Machine-learning estimates, not calculations

formula & system & functional & migration barrier [eV] \\
\hline
3C-carborundum & diffusion of interstitial Hf, q = +2 & ML-estimated r²SCAN & 1.91 \\